Machine-learning estimates, not calculations

strontium hydride bromide (001)/cubic zinc sulfide (100) interface by ML-estimated r²SCAN+rVV10 -> work of separation 0.22 J/m²
Zr-ended zirconium diboride (0001) covered by lead(111) by ML-estimated r²SCAN+rVV10 (remark: this method has passed no lab check, and failed one on pairs that react) -> work of separation 2.59 J/m²
P63/mmc PtSn(10-10) on Pm-3m ScPt(110) by ML-estimated r²SCAN+rVV10 -> work of separation 2.28 J/m²
copper(110)/lanthanum zirconate (110) interface by ML-estimated r²SCAN+rVV10 (remark: this method failed a lab check: work of separation) -> work of separation 0.89 J/m²
NbIr(100)/SrNbO3(010) interface by ML-estimated r²SCAN+rVV10 -> work of separation 3.5 J/m²
iridium triphosphide (100)/BaCu2O2(001) interface by ML-estimated r²SCAN+rVV10 -> work of separation 1.71 J/m²
silicon disulfide (010)/magnesium indium sulfide (100) interface by ML-estimated r²SCAN+rVV10 -> work of separation 0.18 J/m²
Pm-3m ScRh3(100) on Fd-3m Si(110) by ML-estimated r²SCAN+rVV10 (remark: this method failed a lab check: work of separation) -> work of separation 5.55 J/m²